formula; space group; case; theory; remark; result
trigonal Co₂PdTe₆; P3̄1m; (Pd_Te + Te_Pd) defect complex, charge: 0; ML-r2SCAN meta-GGA; -; E_f (close antisite pair) 1.89 eV
Bi3Ir on amorphous ZrO2; -; -; ML-r2SCAN meta-GGA; "a learned potential made the glass; this method failed a lab check"; eWF 4.30 eV
MgCdSi2P4; I-4; -; ML-r2SCAN meta-GGA; -; direction-averaged phonon thermal conductivity of the isotopically pure crystal at 300 K from the Boltzmann transport equation with r2SCAN 14.1 W/m·K
amorphous Si43Ta42B15 oxide; -; -; ML-r2SCAN with HSE06's shift; "a learned potential made the glass; this method failed a lab check"; predicted Tauc gap 5.11 eV
bilayer InSI; -; -; ML-r2SCAN+rVV10; this method failed a lab check; work of separation 0.208 J/m²
rhombohedral PbHfSe₃; R3c; (022̄1) slab; ML-r2SCAN+rVV10; -; E_surf 0.59 J/m²
GaP/ZnSe on InP(001); -; -; ML-HSE06 + spin-orbit coupling; this method failed a lab check; ΔE_c (second layer relative to the first layer) 0.19 eV
GaN with an a-NLaO₄ overlayer; -; -; ML-r2SCAN with hybrid band edges; "a learned potential made the glass; this method failed a lab check"; ΔE_c (barrier for electrons) 1.74 eV